Surrogate-model predictions

[ML-predicted r²SCAN+rVV10] TaC(100) [Fm-3m]/ZrSiO4(110) [I41/amd] (remark: this method failed a lab check: work of separation): ideal work of separation = 1.08 J/m2
[ML-predicted r²SCAN+rVV10] Fm-3m RbI(100) on I4/mmm Ca4Bi2O(001): ideal work of separation = 0.23 J/m2
[ML-predicted r²SCAN+rVV10] Tb(0001) [P63/mmc]/CoSn2(101) [I4/mcm]: ideal work of separation = 2.86 J/m2
[ML-predicted r²SCAN+rVV10] LaSn3(111) [Pm-3m]/ThO2(111) [Fm-3m] (remark: this method failed a lab check: work of separation): ideal work of separation = 0.88 J/m2
[ML-predicted r²SCAN+rVV10] interface between Sn(100) and ThO2(110) (remark: this method failed a lab check: a work of adhesion's change between two substrates): ideal work of separation = 0.62 J/m2
[ML-predicted r²SCAN+rVV10] Fm-3m ZrN(100) on Pm-3m Ni3Ge(111): ideal work of separation = 2.66 J/m2
[ML-predicted r²SCAN+rVV10] InAs(100) [F-43m]/NaI(100) [Fm-3m]: ideal work of separation = 0.44 J/m2
[ML-predicted r²SCAN+rVV10] Sb(0001) [R-3m]/Tc(10-11) [P63/mmc]: ideal work of separation = 2.24 J/m2
[ML-predicted r²SCAN+rVV10] Pb(111) [Fm-3m]/HoTe(100) [Fm-3m]: ideal work of separation = 0.88 J/m2
[ML-predicted r²SCAN+rVV10] AlF3(01-12) [R-3c]/MoS2(0001) [R3m]: ideal work of separation = 0.21 J/m2
[ML-predicted r²SCAN+rVV10] TiAl3(001) [I4/mmm]/NaMgF3(010) [Pnma] (remark: this method failed a lab check: work of separation): ideal work of separation = 1.01 J/m2
[ML-predicted r²SCAN+rVV10] FePt(100) [P4/mmm]/Ga2O3(100) [C2/m] (remark: this method failed a lab check: work of separation): ideal work of separation = 1.08 J/m2
[ML-predicted r²SCAN+rVV10] Zr(10-11) [P63/mmc]/MgNb2O6(100) [Pbcn] (remark: this method failed a lab check: work of separation): ideal work of separation = 2.2 J/m2
[ML-predicted r²SCAN+rVV10] CoS2(100) [Pa-3]/ZnSb(100) [Pbca] (remark: this method failed a lab check: work of separation): ideal work of separation = 0.68 J/m2
[ML-predicted r²SCAN+rVV10] AlGa3N4(010) [Cm] [wurtzite (11-20)]/CdCN2(01-12) [R-3m]: ideal work of separation = 0.92 J/m2
[ML-predicted r²SCAN+rVV10] NbRuSb(110) [F-43m]/GaP(110) [F-43m]: ideal work of separation = 1.72 J/m2